Machine-learning estimates, not calculations

ML-predicted HSE06 gives a nearest-neighbor pair of Ca on the Ga site and As in place of one Ga atom in zinc-blende GaAs a binding energy, neutral complex from neutral partners of 1.25 eV. estimated HSE06 predicts that tin substituting for aluminum beside calcium on the aluminum site in wurtzite AlN has a neutral complex dissociation energy of 4.2 eV. ML-r2SCAN gives Nb_Si–V_Si pair in CoSi2 (Fm-3m) (fluorite-type) a migration energy of 2.11 eV. ML-predicted HSE06 predicts that the Lu_B-H_i complex in h-BN has a binding energy (attraction positive) for Lu_B(0) + H_i(-1) → Lu_B–H_i(-1) of 1.19 eV. surrogate HSE06 predicts that the O_Ga substitutional defect in the first coordination shell of the O vacancy in β-Ga2O3 (C2/m) has an energy gain upon O_Ga(+1) + v_O(+2) → O_Ga–v_O(+3) of 0.71 eV. ML-predicted HSE06 gives the nearest-neighbour pair of one S atom in place of a host O atom and a single O vacancy in A-La2O3 a E_B (neutral) of 0.17 eV. ML-HSE06 predicts that the first-neighbour pair formed by a single F atom replacing O and a single S atom replacing O in anatase TiO2 (I41/amd) (remark: shallow levels aren't counted) has a (+8/+7) level measured from the valence band maximum of 0.36 eV. surrogate HSE06 predicts that interstitial F and a vacancy on the C sublattice on neighbouring sites in 4H-SiC has a binding energy (positive if they attract) (v_C(+1) + F_i(+1) → v_C–F_i(+2)) of 3.11 eV. surrogate HSE06 gives Be on In's site next to interstitial Co in c-In2O3 an energy gain upon Be_In(0) + Co_i(+2) → Be_In–Co_i(+2) of 1.96 eV. estimated HSE06 gives Be on Al's site next to Sr on La's site in rhombohedral LaAlO3 (R-3c) (remark: shallow levels aren't counted) a location of ε(-1/-2) above the valence band edge of 0.91 eV. ML-HSE06 gives a complex of one Ta atom in place of a host Hf atom and the W_Hf substitutional defect at nearest-neighbour separation in monoclinic HfO2 (P21/c) a binding energy, neutral complex from neutral partners of 0.11 eV. ML-HSE06 predicts that antimony substituting for beryllium next to zinc on the beryllium site in wurtzite BeO (remark: shallow levels aren't counted) has a E(+1/-1) − E_VBM of 6.47 eV.